{"formula": "Ba0.5Ca0.5Sn0.5Ti0.5O3/PbHf0.25Ti0.75O3 heterostructure, (001) orientation, at the in-plane lattice constant of SrHf0.25Ti0.75O3", "xc": "an ML model of a dielectric-dependent hybrid with spin–orbit coupling", "remark": "this method failed a lab check", "VBO (Ba0.5Ca0.5Sn0.5Ti0.5O3 relative to PbHf0.25Ti0.75O3) [eV]": -1.52}